Q: What does ML-r2SCAN give for V$_2$Po$_5$ [Pmmn, orthorhombic]?
A: The effective mass of a hole (m*$_h$) is 0.91 m0.

Task: estimate the ML-r2SCAN result for Ni$_4$Nb$_3$ [P$\bar{4}$m2, tetragonal].
Answer: shear modulus 62 GPa

Task: estimate the ML-HSE06 result for a-GaSiTeSe (atomic ratio Ga:Si:Te:Se = 16:19:60:5) (remark: a learned potential made the glass).
Answer: estimated E$_{gap}$ (excl. tail states) 1.67 eV

Q: What does ML-r²SCAN+rVV10 give for Dy4CaIn2GeTe2S6 [P2]?
A: The incompressibility is 58 GPa.

Task: estimate the ML-r²SCAN+rVV10 with HSE06 band edges result for I4/mmm La2BiO2(101) on I41/a SrWO4(001) (remark: this method failed a lab check).
Answer: electron injection barrier 0.76 eV

Q: What does ML-r²SCAN+rVV10 with HSE06 band edges give for triclinic HfZrO$_4$(101) [baddeleyite (-101)] on a Si(100) substrate?
A: The E$_v$(HfZrO$_4$) - E$_v$(Si) is -3.71 eV.

Q: What does ML-r²SCAN+rVV10 give for Y$_4$O$_4$S [R$\bar{3}$m, rhombohedral]?
A: The incompressibility is 135 GPa.

Q: What does ML-r2SCAN give for a-La$_{23.5}$Zr$_{6.3}$Hf$_{5.6}$Si$_{1.9}$O$_{62.8}$ (remark: a learned potential made the glass)?
A: The ε$_s$ is 23.8.

Task: estimate the ML-r2SCAN result for Pd9La2Au [P4/mmm].
Answer: estimated band-gap energy 0.00 eV

Q: What does ML-r²SCAN+rVV10 with HSE06 band edges give for P21/c As2Se3(010) on C2/c BiVO4(010)?
A: The E$_v$(As$_2$Se$_3$) - E$_v$(BiVO$_4$) is 1.74 eV.

Task: estimate the ML-r²SCAN+rVV10 result for AgMg(110) on Nb-ended NbB2(0001) (aluminium diboride structure) (remark: this method failed a lab check).
Answer: work of separation 3.15 J m⁻²

Task: estimate the ML-r²SCAN with HSE06 band edges result for Ti$_\text{Ca}$ in Ti$_3$Ca$_2$O$_8$ [C2/m, monoclinic] (at the allowed chemical potentials that minimize its formation energy) (remark: further charges may be stable).
Answer: defect formation energy E^f for a mid-gap Fermi level -2.45 eV

Q: What does ML-r²SCAN+rVV10 give for amorphous Si77Cr23 oxynitride with 79% N (remark: a learned potential made the glass)?
A: The density is 3.41 g/cm3.

Q: What does ML-HSE06 give for NaBaAgSnS4 [I-4]?
A: The estimated band-gap energy is 2.25 eV.

Task: estimate the ML-HSE06 + SOC result for a SnGe (Ge fraction 0.84375)/GeSn (Sn fraction 0.03125) heterostructure, strained to Si (001) (remark: this method failed a lab check).
Answer: E$_v$(Sn$_{0.15625}$Ge$_{0.84375}$) - E$_v$(Ge$_{0.96875}$Sn$_{0.03125}$) 0.12 eV

Task: estimate the ML-HSE06 on a learned potential's paths result for V$_\text{As}$ migration in As$_2$Te$_3$ [R$\bar{3}$m, rhombohedral] (ion charge: 3, path: the easiest).
Answer: migration barrier 1.10 eV